Crystal	Space group	Case	Functional	Remark	Result
K₂Br₄Be₂O₅	P4₂/mnm	missing K atom	ML-DD-RSH-CAM	further charges may be stable	(0/-) acceptor level above the valence band 1.72 eV
MoLuN₂ (01-1)	P-1	-	ML-r²SCAN	-	E_vac − E_VBM 2.54 eV
amorphous Ta51Y21Hf14B14 oxide	-	-	ML-r²SCAN	a learned potential made the glass	static dielectric constant ε_0 16.7
Ni (111)/1L-GaTe contact	-	-	ML-r2SCAN+rVV10	-	unrelaxed W_sep 1.14 J/m2
Fm-3m Cu(111) on Fm-3m CrN(100)	-	-	ML-r2SCAN+rVV10 with HSE06 band edges	this method failed a lab check	Schottky barrier to the conduction band 0.45 eV
amorphous SiO2/HfO2 with an oxide layer of 50% Ra and 50% Ta, at 10.9×10¹⁴ cations/cm²	-	-	ML-r²SCAN	a learned potential made the glass; this method failed a lab check; the HfO2 is largely crystalline	threshold voltage shift ΔV_th -0.754 V
RaBa₂GeN₃ (0001)	R-3	-	ML-r²SCAN	-	surface energy γ 0.43 J/m2
MgSiN₂ (010) with a Li (100) overlayer	-	-	ML-r2SCAN+rVV10	this method failed a lab check	work of separation 1.66 J/m2
Bi₄Ca₃Ba₂ (100)	P2₁/c	-	ML-r²SCAN	-	surface energy γ 0.52 J/m2
Cs2Se	I4/mcm	(211) surface	ML-r2SCAN+rVV10	-	E_vac − E_VBM 2.66 eV
β-Al0.75Ga1.25O3/β-Al1.5Ga0.5O3 on β-Ga2O3(010)	-	-	an ML model of a dielectric-dependent hybrid with spin–orbit coupling	this method failed a lab check	conduction band discontinuity ΔE_c (positive if higher in β-Al₁.₅Ga₀.₅O₃) 0.69 eV
In₁₀PdAgS₁₆ (11-1)	Cm	-	ML-r²SCAN	-	surface energy γ 0.35 J/m2
Ca3YZn4	Amm2	(001) surface	ML-r²SCAN	-	electron work function 2.67 eV
Rh₂RuIr₂ZrCa	I-4m2	-	ML-r²SCAN	-	Drude plasma frequency 4.07 eV
CaSeO4	I41/a	F on O's site	ML-r2SCAN with HSE06 band edges	further charges may be stable	(0/-) acceptor level above the valence band 2.87 eV
P63/mmc Sr(10-10) on Pm-3m RbCaF3(110)	-	-	ML-r2SCAN+rVV10 with HSE06 band edges	this method failed a lab check	Schottky barrier to the conduction band 1.01 eV
ordered Na₀.₅K₀.₅S	P6₃/mmc	-	ML-PBEsol+U, on the structure from r2SCAN+rVV10	-	electronic part of the relative permittivity (ε_el) 3.58
TaSe₃	Immm	-	ML-PBEsol with spin–orbit coupling	-	electron-phonon resistivity at 300 K 66 micro-ohm cm
Ni₂TaB₄	Immm	-	ML-r²SCAN	-	estimated band-gap energy 0.00 eV
Ta₂GaC (0001)/Si (111)	-	-	ML-r2SCAN+rVV10 with HSE06 band edges	this method failed a lab check	Schottky barrier to the conduction band 0.38 eV
Be₃MgSe₄	P-43m	-	ML-r2SCAN+rVV10	-	isotope-pure κ_ph at room temperature, averaged over directions (BTE, r2SCAN) 33 W/(m K)
BaRh3As2	Imma	(001) surface	ML-r²SCAN	-	electron work function 2.07 eV
V₈Sc₁₁C₁₉	R3m	-	ML-PBEsol	-	bulk elastic modulus 203 GPa
Ga₀.₈₇₅Al₀.₁₂₅As/Mg₀.₀₆₂₅Zn₀.₉₃₇₅Se, (110) orientation, at the in-plane lattice constant of GaAs	-	-	ML-HSE06 with spin–orbit coupling	this method failed a lab check	valence band discontinuity ΔE_v (positive if higher in Al₀.₁₂₅Ga₀.₈₇₅As) 0.97 eV